Estimates for ideal, clean interfaces

compound  theory  remark  result
film of tetragonal RuIn3(101) on cubic HfO2(110)  surrogate r²SCAN+rVV10  -  work of separation (WoS) 0.93 J/m^2
film of cubic Fe(110) on hexagonal YGa2(10-11)  surrogate r²SCAN+rVV10  -  work of separation (WoS) 3.2 J/m^2
film of L10 NbIr(101) on cubic TiN(100)  surrogate r²SCAN+rVV10  -  work of separation (WoS) 3.19 J/m^2
film of tetragonal HfO2(100) on cubic SnTe(110)  surrogate r²SCAN+rVV10  -  work of separation (WoS) 0.75 J/m^2
P63/mcm Hf5Ge3(10-10) on Fd-3m Ge(100)  surrogate r²SCAN+rVV10  this method failed a lab check: work of separation  work of separation (WoS) 2.57 J/m^2
film of hexagonal Nb3S4(10-10) on hexagonal Pt2Ge(10-10)  surrogate r²SCAN+rVV10  -  work of separation (WoS) 2.11 J/m^2
film of cubic ZrN(100) on cubic CsCl(100)  surrogate r²SCAN+rVV10  this method failed a lab check: work of separation  work of separation (WoS) 0.5 J/m^2
film of trigonal Ag2F(10-10) on trigonal BaZnO2(10-10)  surrogate r²SCAN+rVV10  this method failed a lab check: work of separation  work of separation (WoS) 1.54 J/m^2
film of tetragonal TiSb2(110) on tetragonal SrCu2O2(100)  surrogate r²SCAN+rVV10  this method failed a lab check: work of separation  work of separation (WoS) 1.1 J/m^2
film of α-CdP2(010) on cubic CaO(100)  surrogate r²SCAN+rVV10  -  work of separation (WoS) 0.5 J/m^2
film of bcc W(111) on α-MoB(001)  surrogate r²SCAN+rVV10  -  work of separation (WoS) 4.74 J/m^2
film of trigonal Sc2C(01-11) on rhombohedral BaSnF6(11-20)  surrogate r²SCAN+rVV10  this method failed a lab check: work of separation  work of separation (WoS) 3.48 J/m^2
film of orthorhombic Mo2C(101) on orthorhombic TlF(001)  surrogate r²SCAN+rVV10  this method failed a lab check: work of separation  work of separation (WoS) 1.4 J/m^2
film of rhombohedral RbLaO2(10-14) on tetragonal Si3Ge(110) [diamond structure (100)]  surrogate r²SCAN+rVV10  -  work of separation (WoS) 1.4 J/m^2
film of cubic CsBr(110) on tetragonal CdSiAs2(101)  surrogate r²SCAN+rVV10  -  work of separation (WoS) 0.37 J/m^2
film of proustite Ag3AsS3(11-20) on cubic PbS(100)  surrogate r²SCAN+rVV10  -  work of separation (WoS) 0.53 J/m^2
film of cubic LuRh2(111) on cubic InAs(100)  surrogate r²SCAN+rVV10  this method failed a lab check: work of separation  work of separation (WoS) 2.57 J/m^2
film of fcc Co(100) on orthorhombic HfSi(210)  surrogate r²SCAN+rVV10  -  work of separation (WoS) 4.14 J/m^2
film of orthorhombic YGe(010) on C15 MgCu2(110)  surrogate r²SCAN+rVV10  -  work of separation (WoS) 2.48 J/m^2
Na(110) on TaN(110) (rock salt structure)  surrogate r²SCAN+rVV10  this method has passed no lab check, and failed one on pairs that react  interfacial cleavage energy 1.78 J/m^2
film of orthorhombic Co2Si(100) on rhombohedral Ni3Se2(01-12)  surrogate r²SCAN+rVV10  -  work of separation (WoS) 2.38 J/m^2
C2/m TaSb2(20-1) on Pnma HfSi(001)  surrogate r²SCAN+rVV10  -  work of separation (WoS) 1.6 J/m^2
film of cubic BAs(111)A on trigonal Ac2O3(0001)  surrogate r²SCAN+rVV10  -  work of separation (WoS) 1.59 J/m^2
Fm-3m MgO(100) on Fm-3m LaN(100)  surrogate r²SCAN+rVV10  -  work of separation (WoS) 0.56 J/m^2
film of wurtzite CuI(10-10) on orthorhombic BaCu2Se2(100)  surrogate r²SCAN+rVV10  -  work of separation (WoS) 0.61 J/m^2
film of L21 Co2FeAl(111) on fcc Rh(111)  surrogate r²SCAN+rVV10  -  work of separation (WoS) 4.74 J/m^2
film of fluorite-type PrH2(110) on γ-AgI(110)  surrogate r²SCAN+rVV10  this method failed a lab check: work of separation  work of separation (WoS) 0.99 J/m^2
F-43m GaAs(110) on I4/mmm Ba3In2O6(001)  surrogate r²SCAN+rVV10  -  work of separation (WoS) 0.39 J/m^2
film of fcc Pt(100) on orthorhombic Ba5Sb4(100)  surrogate r²SCAN+rVV10  this method failed a lab check: work of separation  work of separation (WoS) 3.12 J/m^2
P6/mmm LaZn5(10-10) on Pm-3m TbMg(100)  surrogate r²SCAN+rVV10  -  work of separation (WoS) 2.53 J/m^2
film of orthorhombic Pd3B(001) on rhombohedral LaCuO3(10-14)  surrogate r²SCAN+rVV10  -  work of separation (WoS) 2.56 J/m^2
Al3Sc(111) on MgB-ended MgB2(10−14) (aluminium diboride structure)  surrogate r²SCAN+rVV10  this method has passed no lab check, and failed one on pairs that react  interfacial cleavage energy 2.2 J/m^2